Values estimated by a neural network for known or invented materials (not calculations)

When Zr in Rh at 750 K is calculated with ML-r²SCAN, the Gibbs free energy of grain boundary segregation is -0.54 eV.

We ran ML-r²SCAN on a (11-23)-oriented LiSr3TaO6 surface [R-3c] and found that its ionization potential (IP) is 4.34 eV.